Values estimated by a neural network for possibly hypothetical materials (not simulated directly):

Within ML-DD-r²SCANH with spin-orbit coupling, TlYS<sub>2</sub> [R-3m, #166] is found to have an estimated E<sub>gap</sub> of 2.3 eV.
non-crystalline S-Ge-Se (15 at.% Ge and 13 at.% Se, balance S) was studied in ML-r²SCAN+rVV10 (remark: a learned potential made the glass), where its E equals 11 GPa.
monolayer HfSe2 on Pd(111) was studied in ML-r²SCAN+rVV10, where its unrelaxed work of adhesion equals 1.2 J/m².
Within ML-DFT-HSE06, a CuCd<sub>2</sub>GaTe<sub>4</sub>(001) slab [I-42m, #121] (from the bulk band edges) is found to have a valence band maximum below the vacuum level of 5.0 eV.